The following values are all machine-learning estimates of the named functional's results, rather than calculations or measurements. Some random noise has been added.

Here the defect-pair binding energy for F substituting for O in the first coordination shell of N occupying one O site in SnO2 (remark: all defects neutral) is given by ML-estimated HSE06 as 2.3 eV.
At the ML-estimated r2SCAN level, the dopant segregation energy (positive if the dopant prefers the semiconductor interior to every interface site) for substitutional Te on the Si site at the boundary between Si(001) and a film of amorphous Sc0.8Y0.2O1.5 (remark: an idealized interface; a learned potential made the glass) is -1.0 eV.
Density functional theory with ML-estimated r2SCAN puts the segregation energy per dopant atom for Bi on a host lattice site at an interface site in the BaSi/Si(001) stack (remark: an idealized interface) at -1.7 eV.
Note that the ML-estimated HSE06 neutral-interstitial binding energy for interstitial Pd held at the vacancy-dopant cluster Sn2V in germanium is about 2.6 eV.
Using ML-estimated HSE06, we find that the pair dissociation energy (energy needed to split the neutral pair into isolated neutral defects) for SiGe (F-43m) containing an interstitial Zn atom and interstitial Nb as nearest neighbours is 1.0 eV.
Next is a defect pair in bulk hexagonal BN with an empty B lattice site next to an extra vanadium atom between lattice sites, where ML-estimated HSE06 puts the neutral binding energy (referenced to the two isolated neutral defects, positive if pairing is favoured) at 8.88 eV.
ML-estimated HSE06 puts the interstitial trapping energy for Si (Fd-3m) containing one B atom in an interstitial position attached to a vacancy decorated with two Te on adjacent substitutional sites (remark: all defects neutral) at 4.1 eV.
Going by ML-estimated r2SCAN, the interface segregation energy for interstitial Nb at the Si(111) face beneath a layer of Mo8P5 (remark: an idealized interface) should be -2.6 eV.
Applied to InGaAs2 with Se on the As sublattice sitting right next to Ta occupying one Ga site, ML-estimated HSE06 gives the defect-pair binding energy (all species neutral, positive for attraction) as 0.5 eV.
ML-estimated r2SCAN | the TiAl(101)-on-olivine-type BeAl2O4(101) interface carrying Si at an areal density of 12.4 nm^-2 (remark: not checked against measurements) | interfacial work of separation (both surfaces relaxed, impurity retained by the one that binds it more strongly) | 0.94 J/m²
Density functional theory with ML-estimated HSE06 puts the pair stabilization energy (energy saved by combining two neutral defects into a neutral complex) for the nearest-neighbour pair of Co on the Ce sublattice and the Li interstitial in CeO2 at 3.04 eV.
